A fitted model's guesses:

Q: What does ML-r2SCAN+rVV10 give for a Mg (0001)/Nb2C (01−12) (anti-CdI2 structure) stack (remark: this method failed a lab check)?
A: The work of separation is 2.43 J/m².

Task: estimate the ML-r2SCAN+rVV10 result for Pd(001) on TaN-ended Ta2N(11−21) (ε-Fe2N structure) (remark: this method failed a lab check).
Answer: work of separation 4.62 J/m²

Q: What does ML-r2SCAN+rVV10 give for Co(0001) on B-ended AlB2(0001) (aluminium diboride structure) (remark: this method failed a lab check)?
A: The work of separation is 4.15 J/m².

Q: What does ML-r2SCAN+rVV10 give for a CuZn (110)/Pt2Si (101) (ThH2 structure) stack (remark: this method failed a lab check)?
A: The work of separation is 2.73 J/m².

Task: estimate the ML-r2SCAN+rVV10 result for a RuAl (110)/Ta2O5 (100) (B-type pentoxide structure) stack (remark: this method failed a lab check).
Answer: work of separation 1.32 J/m²

Task: estimate the ML-r2SCAN+rVV10 result for CuZn(110) on TiO2(001) (anatase structure) (remark: this method failed a lab check).
Answer: work of separation 0.90 J/m²

Task: estimate the ML-r2SCAN+rVV10 result for a Ga (010)/NiSi (011) (MnP structure) stack (remark: this method failed a lab check).
Answer: work of separation 2.25 J/m²

Q: What does ML-r2SCAN+rVV10 give for a Tl (0001)/SrF2 (110) (fluorite structure) stack (remark: this method failed a lab check)?
A: The work of separation is 0.34 J/m².

Q: What does ML-r2SCAN+rVV10 give for a CuPd (110)/LaInO3 (001) (orthorhombic perovskite structure) stack (remark: this method failed a lab check)?
A: The work of separation is 1.60 J/m².

Q: What does ML-r2SCAN+rVV10 give for a Ni (001)/WO2 (111) (tugarinovite structure) stack (remark: this method failed a lab check)?
A: The work of separation is 2.39 J/m².

Q: What does ML-r2SCAN+rVV10 give for a Fe (110)/Mo2N (001) (anti-anatase structure) stack (remark: this method failed a lab check)?
A: The work of separation is 3.91 J/m².

Task: estimate the ML-r2SCAN+rVV10 result for CuPd(110) on NbB(010) (CrB structure) (remark: this method failed a lab check).
Answer: work of separation 4.23 J/m²